Machine-learning estimates, not calculations

Crystal  Symmetry  System  Functional  Binding energy associated with Pd_Si(-1) + F_i(+1) → Pd_Si–F_i(0) [eV]
diamond cubic Si  Fd-3m  substitutional Pd on the Si sublattice paired with a F_i interstitial  ML-HSE06  1.05